# Estimates from a network trained on simulations for materials that may not exist (not simulated directly)

| compound | space group | system | theory | result |
|---|---|---|---|---|
| Ca2In on AlGaN2(0001) | - | - | ML-DFT-r2SCAN | interfacial energy per unit area (γ_int) 0.70 J m-2 |
| TlNiUS3 | Cmcm | (131) surface | an ML model of the study of adsorption in HSE06 (starting from r²SCAN's structures) | HSE06 adsorption energy of CO -0.90 eV |